Crystal, Space group, Case, Functional, Result
HfZrNi2Mo6O24, P21, -, ML-HSE06 hybrid DFT, energy of formation -2.17 eV/atom
SrIrC, No. 63, "neutral missing Ir atom (V_Ir), μ_Ir at the Ir-rich limit", ML-r2SCAN+rVV10, defect formation energy 2.16 eV